Properties predicted by machine learning

[ML-r2SCAN meta-GGA] rhombohedral strontium rhodium tungsten germanide (Sr6RhW2Ge) (space group R3): formation energy = -0.04 eV per atom
[ML-r2SCAN with HSE06 band edges] Au2Pb on AlP(110) (remark: this method failed a lab check): electron barrier = 1.01 eV
[ML-r2SCAN+rVV10 with HSE06 band edges] cubic GaAs (111)B/rhombohedral KNdTe2 (0001) interface (remark: 4f levels left out): valence offset (film less substrate) = 0.91 eV
[ML-r2SCAN meta-GGA] monoclinic hafnium nickel germanide (Hf2NiGe2) (space group C2/m): bulk modulus = 160 GPa